Machine-learning estimates, not calculations

L21 Co2FeAl(100) deposited on monoclinic cobalt monogermanide (001) was studied in ML-predicted r²SCAN+rVV10, where its work of separation per unit area equals 4.01 J/m^2.